P6_3mc ZnO(0001)A/P4/nmm AgLaOS(102) | ML-r²SCAN+rVV10 (remark: this method failed a lab check) | ideal work of separation (W_sep) 1.57 J m-2
Y5Sn3 on AlGaAs2(110) | ML-r2SCAN | γ_int -0.68 J m-2
CaAlNbO5 (space group C2/c), oxygen monovacancy (V_O) | ML-DD-RSH-CAM (remark: further charges may be stable) | (-/0) charge transition level above the VBM 5.51 eV
CaGe2O5 (space group Pbam), (201) surface | ML-r2SCAN | hydrogen adsorption energy calculated with the r²SCAN functional 0.12 eV